Within ML-r2SCAN, Ca5Ge3 on a H-terminated diamond(001) substrate is found to have an interfacial energy of 0.84 J/m2.

ZrPt3 on a ZnTe(001) substrate was studied in ML-r2SCAN, where its interfacial energy equals 1.12 J/m2.

Lu5Si3 on AlN(000-1) was studied in ML-r2SCAN, where its interfacial energy equals 1.64 J/m2.

Within ML-r2SCAN, LaPt2 on an AlGaN2(000-1) substrate is found to have an interfacial energy of 1.50 J/m2.

Within ML-r2SCAN, VPd2 on a 6H-SiC(0001) substrate is found to have an interfacial energy of 1.11 J/m2.

Within ML-r2SCAN, FeGe on a 6H-SiC(0001) substrate is found to have an interfacial energy of 2.24 J/m2.

Within ML-r2SCAN, PdCoO2 on a 3C-SiC(001) substrate is found to have an interfacial energy of -2.79 J/m2.

Within ML-r2SCAN, RhO2 on an InAlAs2(001) substrate is found to have an interfacial energy of -4.57 J/m2.

Within ML-r2SCAN, PtSb on a c-BN(110) substrate is found to have an interfacial energy of 3.59 J/m2.

Within ML-r2SCAN, Ta3Sn on a diamond(001) substrate is found to have an interfacial energy of 3.62 J/m2.

Ti2Pd on a ZnS(001) substrate was studied in ML-r2SCAN, where its interfacial energy equals -0.12 J/m2.

ScAs on a H-terminated diamond(111) substrate was studied in ML-r2SCAN, where its interfacial energy equals 0.39 J/m2.

Within ML-r2SCAN, HfH2 on a ZnS(001) substrate is found to have an interfacial energy of 0.08 J/m2.

Within ML-r2SCAN, V3Ge on 4H-SiC(0001) is found to have an interfacial energy of 1.91 J/m2.

PtSn on ZnSe(001) was studied in ML-r2SCAN, where its interfacial energy equals 1.03 J/m2.

Ru2B3 on a GaP(110) substrate was studied in ML-r2SCAN, where its interfacial energy equals 1.22 J/m2.

Within ML-r2SCAN, Sb on a N-terminated diamond(110) substrate is found to have an interfacial energy of 4.93 J/m2.

ZrZn on AlGaN2(000-1) was studied in ML-r2SCAN, where its interfacial energy equals -0.38 J/m2.

Within ML-r2SCAN, Zr2Ni on an InGaAs2(110) substrate is found to have an interfacial energy of -0.53 J/m2.

Within ML-r2SCAN, TaNi2 on a Ga2AsP(110) substrate is found to have an interfacial energy of 0.95 J/m2.

Within ML-r2SCAN, V3B2 on 6H-SiC(000-1) is found to have an interfacial energy of 2.72 J/m2.

Within ML-r2SCAN, K on a 4H-SiC(0001) substrate is found to have an interfacial energy of 2.26 J/m2.

Within ML-r2SCAN, HfGe on a 4H-SiC(000-1) substrate is found to have an interfacial energy of 1.87 J/m2.

Within ML-r2SCAN, Ta5As4 on an InAs(001) substrate is found to have an interfacial energy of 1.00 J/m2.

ScZn on a Ge(110) substrate was studied in ML-r2SCAN, where its interfacial energy equals -0.72 J/m2.

MoP on a GaN(10-10) substrate was studied in ML-r2SCAN, where its interfacial energy equals 1.87 J/m2.

C49-TiSi2 on an α-Ga2O3(0001) substrate was studied in ML-r2SCAN, where its interfacial energy equals -2.64 J/m2.

Within ML-r2SCAN, Co2Si on a CdS(0001) substrate is found to have an interfacial energy of 1.36 J/m2.

HfRh on Si(001), with segregated Pt was studied in ML-r2SCAN, where its interfacial energy equals -0.13 J/m2.

TiSi on H-terminated diamond(110) was studied in ML-r2SCAN, where its interfacial energy equals 1.09 J/m2.

Within ML-r2SCAN, Pd2Si on an AlSb(001) substrate is found to have an interfacial energy of 0.48 J/m2.

TiN on a ZnTe(110) substrate was studied in ML-r2SCAN, where its interfacial energy equals 1.69 J/m2.